Crystal, Symmetry, Case, Theory, Remark, Result
Mg5Pt6Ga, "P-4m2, tetragonal", -, ML-DFT-r2SCAN, -, formation energy -0.86 eV per atom
CaCoF4(100), "I4/mcm, tetragonal", from the bulk band edges, ML-DFT-HSE06, -, ionization energy 7.92 eV
ZnSe(100)/Sr2Si(100), -, -, ML-r²SCAN+rVV10 with HSE06 band edges, -, valence offset (film less substrate) -1.11 eV
ZrMo17Se36, "P-6m2, hexagonal", -, ML-r²SCAN+rVV10, -, shear modulus 32.7 GPa
HfPt2Ga3, "P6/mmm, hexagonal", -, ML-DFT-r2SCAN, -, plasma frequency 4.87 eV
glassy CoZrFeP (atomic ratio Co:Zr:Fe:P = 39:21:18:22), -, -, ML-DFT-r2SCAN, a learned potential made the glass, density 7.27 g/cm³
CoAs2, Pa-3, -, ML-DFT-r2SCAN, -, shear modulus 87 GPa
ordered Hf0.5Zr1.5N(100), "Amm2, orthorhombic", -, ML-DFT-r2SCAN, -, surface energy 2.12 J/m²